| Formula | Space group | Theory | Longitudinal sound velocity [km s⁻¹] |
|---|---|---|---|
| BeP₁₂H₁₂ | P31c | ML-r2SCAN meta-GGA | 4.01 |
| Pt₂SbB₆ | P6/mmm | ML-r2SCAN meta-GGA | 5.58 |
| Ir₃Cu₅ | P4₁32 | ML-r2SCAN meta-GGA | 4.78 |
| Cs₂MnNb₆Cl₁₈ | R-3 | ML-r²SCAN+U | 3.69 |
| Ta₁₄NbFe | Cmmm | ML-r2SCAN meta-GGA | 4.17 |
| Ac₅CrNCl₉ | P-31m | ML-r2SCAN meta-GGA | 3.08 |
| Y3Co4Ga2 | C2/m | ML-r2SCAN meta-GGA | 4.57 |
| Sr2Mg2Sn | C2/c | ML-r2SCAN meta-GGA | 3.87 |
| PtAu₂Sn₂Zr₂ | C2/m | ML-r2SCAN meta-GGA | 3.93 |
| Y3PtAg5 | P-62m | ML-r2SCAN meta-GGA | 3.77 |
| Y₄MnIn | C2/m | ML-r2SCAN meta-GGA | 4.00 |
| ZrNbRu | I4/mmm | ML-r2SCAN meta-GGA | 5.62 |
| BaCa2SnS4 | P2/m | ML-r²SCAN+rVV10 | 5.15 |
| HfNiRhGa | Pmmm | ML-r2SCAN meta-GGA | 4.73 |
| SmCoGe | P4/nmm | ML-r2SCAN meta-GGA | 4.29 |
| Ta₂Ir₂GeP | Pmc2₁ | ML-r2SCAN meta-GGA | 4.89 |
| Mg₂ZrIn₃ | Cmmm | ML-r2SCAN meta-GGA | 4.49 |
| SrBi₂SnS₄ | Pmna | ML-r²SCAN+rVV10 | 3.35 |
| Zr8BN2 | P3m1 | ML-r2SCAN meta-GGA | 5.67 |
| Zr₃C₈N₂O | P6₃/mcm | ML-r2SCAN meta-GGA | 8.71 |
| La2WMg2 | C2/c | ML-r2SCAN meta-GGA | 3.36 |
| Sc₄AgMgGa₂ | I-4 | ML-r2SCAN meta-GGA | 5.20 |
| HfSnGeS₄ | Pnma | ML-r²SCAN+rVV10 | 3.41 |
| YSc₄In₁₅ | P4/mmm | ML-r2SCAN meta-GGA | 3.70 |
| C₂₄H₂₆Fe | P-1 | ML-r²SCAN+rVV10 | 3.93 |
| Hf₂ZrTi₂RuO₁₂ | Cm | ML-r2SCAN meta-GGA | 6.89 |
| La₆Ni₄BTe₂N₂ | Cmmm | ML-r²SCAN+rVV10 | 4.28 |
| TbTiNi₂Ge₂ | Cm | ML-r2SCAN meta-GGA | 5.30 |
| TaIr3Al2 | P-3m1 | ML-r2SCAN meta-GGA | 4.90 |
| SrLa₂Mg₁₂Ga₉ | P4/mmm | ML-r2SCAN meta-GGA | 4.88 |
| La₆SnBi₂Te₃ | P2₁/m | ML-r²SCAN+rVV10 | 3.70 |
| Sc2VIr5B2 | P4/mbm | ML-r2SCAN meta-GGA | 5.52 |